Output of a DFT surrogate for known or invented materials.

At the ML-r2SCAN+U level, the (102) surface of Mg2GeO4 in P4/nmm (from the bulk band edges) shows a VBM depth below vacuum of 7.21 eV.
According to ML-r2SCAN+D3, amorphous Ga30Si7Se63 (remark: a learned potential made the glass) has an estimated E$_{gap}$ (excl. tail states) of 1.95 eV.
According to ML-r2SCAN+rVV10, In$_2$BiTe$_9$Pt$_6$ in Fm-3m, no. 225 has an ω$_p$ of 2.53 eV.
According to ML-r2SCAN+rVV10 with HSE06 band edges, CuAu(101) bonded to Sr-terminated SrZrO$_3$(010) has an n-SBH of 2.47 eV.
According to ML-r2SCAN, Ca$_3$As$_4$Ir$_3$Pd in Immm, no. 71 has an enthalpy of formation of -0.84 eV per atom.
At the ML-r2SCAN level, CrCO$_3$ in C222$_1$, no. 20 shows an enthalpy of formation of -1.62 eV per atom.
According to ML-PBEsol, V$_5$P$_3$O(10-11) in P6$_3$/mcm, no. 193 has a workfunction of 4.18 eV.
According to ML-r2SCAN, the (0001) surface of FeNi2Al2 in R-3m has a workfunction of 4.36 eV.
At the ML-HSE06 level, the (111) surface of TeO2 in Pa-3 (from the bulk band edges) shows a VBM depth below vacuum of 6.39 eV.
At the ML-r2SCAN level, the (001) surface of Ca3Mo2O7 in I4/mmm shows a meta-GGA (r2SCAN) adsorption energy for *N of 1.12 eV.
According to ML-r2SCAN+rVV10 with HSE06 band edges, Ti(0001) bonded to MgTiO$_3$(10−14) has an n-SBH of 0.75 eV.
According to ML-r2SCAN, one niobium and one tin atom with their lattice sites swapped in Mg$_3$NbNi$_2$Ag$_3$Sn$_2$ in Fm-3m, no. 225 (charge: 0) has a formation energy of a pair of neighbouring anti-site defects of 1.96 eV.
At the ML-r2SCAN+rVV10 with HSE06 band edges level, Fe(110) on C(111) (diamond structure) shows an n-SBH of 3.90 eV.
According to ML-r2SCAN+rVV10 with HSE06 band edges, cubic PoO$_2$(110) covered by orthorhombic ThS$_2$(100) has a valence band offset ΔE$_v$ (positive if lower in the substrate) of 1.07 eV.
According to ML-r2SCAN+rVV10 with HSE06 band edges, cubic GaSb(110) covered by orthorhombic NdRhO$_3$(100) (remark: 4f levels left out) has a valence band offset ΔE$_v$ (positive if lower in the substrate) of -1.25 eV.
At the ML-r2SCAN level, Cs$_2$Rb$_3$TlF$_6$ in C2/m, no. 12 shows an estimated band gap E$_g$ of 4.77 eV.
According to ML-r2SCAN, YLiW$_2$O$_8$(010) in Cm, no. 8 (from the bulk band edges) has a VBM depth below vacuum of 8.04 eV.
According to an ML model of the study of adsorption in HSE06+D4 (starting from r2SCAN's structures), the (130) surface of Cr3Te4Rh3S4 in Cmc21 has a HSE06+D4 adsorption energy of oxygen of 0.62 eV.
According to ML-r2SCAN+rVV10 with HSE06 band edges, 1L-PbI$_2$ in contact with ZrN(100) (remark: this method failed a lab check) has an n-SBH of 0.45 eV.
At the ML-r2SCAN level, H in Cu at 800 K shows a grain boundary segregation free energy of -0.20 eV.
At the ML-r2SCAN level, LiTlF4 in P63mc shows a bulk modulus K of 62 GPa.
According to ML-r2SCAN+rVV10, Mg$_{15}$MoSi$_{16}$O$_{48}$ in Cm, no. 8 has a shear modulus μ of 122 GPa.
According to ML-r2SCAN+rVV10 with HSE06 band edges, a film of orthorhombic Cu$_3$Ge(001) on tetragonal AgTcO$_4$(001) (remark: this method failed a lab check) has an n-SBH of 0.22 eV.
At the ML-r2SCAN level, CsSbSe$_2$(10-14) in R-3m, no. 166 shows a VBM depth below vacuum of 3.97 eV.
According to ML-r2SCAN, Al$_3$TaN$_4$ in P6$_3$mc, no. 186 has a high-frequency dielectric constant ε$_∞$ of 7.53.
According to ML-r2SCAN+rVV10 with HSE06 band edges, Fm-3m VH2(110) on R-3c IrF3(10-14), fit 2 (remark: this method failed a lab check) has an n-SBH of 2.26 eV.
According to ML-r2SCAN with HSE06's shift, a-Al$_{30.1}$B$_{12.9}$O$_{42.2}$N$_{14.8}$ (remark: a learned potential made the glass; this method failed a lab check) has an estimated optical band gap (Tauc) of 5.28 eV.
According to ML-r2SCAN, La2ScSi2GePt6 in I-4m2 has a mean linear CTE at 300 K of 9.7 ppm/°C.
According to ML-r2SCAN+rVV10 with HSE06 band edges, Fm-3m PbS(100) on Fd-3m ZnAl2S4(100) has a valence band offset ΔE$_v$ (positive if lower in the substrate) of 2.29 eV.
According to ML-r2SCAN, a Pt$_3$Te$_4$ contact on diamond(110) has an interface energy of 4.32 J/m2.
According to ML-r2SCAN+U, BaPbCr2O5 in Pca21 has a m$_e$* of 1.87 mₑ.
According to ML-r2SCAN, Li8ScAlHF13 in P213 (remark: without LO-TO splitting) has a highest optical phonon frequency at Γ of 1117 1/cm.